A fitted model's guesses for real and hypothetical materials (not first-principles results)

formula	theory	remark	density (d) [g/cm^3]
non-crystalline Hf-Al-O-N (cation ratio Hf:Al = 81:19, N/(N+O) = 0.43)	ML-r2SCAN+rVV10	a learned potential made the glass	9.07
amorphous Fe75Co16P9	ML-r2SCAN	a learned potential made the glass	7.58
non-crystalline SnGeZnOx (Sn:Ge:Zn = 42:38:20)	ML-r2SCAN+rVV10	a learned potential made the glass	5.57
non-crystalline GaSnZnOx (Ga:Sn:Zn = 40:39:21)	ML-r2SCAN+rVV10	a learned potential made the glass	5.97
non-crystalline Si-Ta-O-N (cation ratio Si:Ta = 97:3, N/(N+O) = 0.33)	ML-r2SCAN+rVV10	a learned potential made the glass	2.77
non-crystalline NbBiOx (Nb:Bi = 63:37)	ML-r2SCAN+rVV10	a learned potential made the glass	5.97
non-crystalline Ge–As–Te–Se (9 at.% Ge, 5 at.% As, 65 at.% Te and 21 at.% Se)	ML-r2SCAN+rVV10	a learned potential made the glass	5.29
non-crystalline SnAlGaOx (Sn:Al:Ga = 55:23:22)	ML-r2SCAN+rVV10	a learned potential made the glass	5.76
a-Bi–La–B (37 at.% Bi, 32 at.% La and 31 at.% B)	ML-r2SCAN	a learned potential made the glass	7.45
amorphous Si58Ba26Al16 oxide	ML-r2SCAN+rVV10	a learned potential made the glass	3.39
non-crystalline Zr-Na-O-N (cation ratio Zr:Na = 88:12, N/(N+O) = 0.14)	ML-r2SCAN+rVV10	a learned potential made the glass	5.26
amorphous Ge20Sb8Se58Te14	ML-r2SCAN+rVV10	a learned potential made the glass	4.60
non-crystalline HfYZrAlOx (Hf:Y:Zr:Al = 38:37:16:9)	ML-r2SCAN+rVV10	a learned potential made the glass	6.81
non-crystalline SiLaPOx (Si:La:P = 49:43:8)	ML-r2SCAN+rVV10	a learned potential made the glass	4.34
amorphous Ni89Si8Ca3 oxynitride with 50% N	ML-r2SCAN+rVV10	a learned potential made the glass	5.42
non-crystalline Hf–Ta–Te–Se (12 at.% Hf, 4 at.% Ta, 15 at.% Te and 69 at.% Se)	ML-r2SCAN+rVV10	a learned potential made the glass	5.63